Calculated results with some random noise added

Task: estimate the approximate HSE06 result for Nb at a Hf site next to Y replacing a Hf atom in monoclinic HfO2.
Answer: binding energy (positive if they attract) (between neutral defects) 3.84 eV

Task: estimate the approximate HSE06 result for the O monovacancy immediately neighbouring substitutional Nb on the Zr site in monoclinic ZrO2.
Answer: binding energy associated with Nb_Zr(+1) + v_O(+1) → Nb_Zr–v_O(+2) 0.41 eV

Q: What does approximate HSE06 give for the interstitial Be atom [+2] in TiO2 (rutile)?
A: The migration enthalpy (along [0 0 1]) is 0.67 eV.

Task: estimate the approximate HSE06 result for the first-neighbour pair formed by substitutional B on the Be site and the Be vacancy in wurtzite BeO.
Answer: binding energy (attraction positive) for B_Be(-1) + v_Be(-2) → B_Be–v_Be(-3) -0.19 eV

Q: What does approximate HSE06 give for B on Si's site next to a vacancy of C in 4H-SiC?
A: The binding energy of the pair in charge state 0 is 2.32 eV.

Task: estimate the approximate r2SCAN result for substitutional In on the Sc sublattice diffusing with a Sc vacancy in charge state -3 in Sc2O3 in Ia-3 (bixbyite).
Answer: rate-limiting migration barrier (in all three dimensions) 2.64 eV

Q: What does approximate HSE06 give for the Si_B-V_N pair in c-BN (remark: v_N can rearrange into a lower defect)?
A: The binding energy, neutral complex from neutral partners is 5.42 eV.

Q: What does approximate HSE06 give for a silicon atom occupying a hafnium site beside lanthanum replacing a hafnium atom in HfZrO4 in Pc (an ordered alloy) (remark: La_Hf–Si_Hf(-1) can rearrange into a lower defect; some electrons of La_Hf–Si_Hf(-3) may be the host's own)?
A: The position of the -1/-3 level above the VBM is 5.2 eV.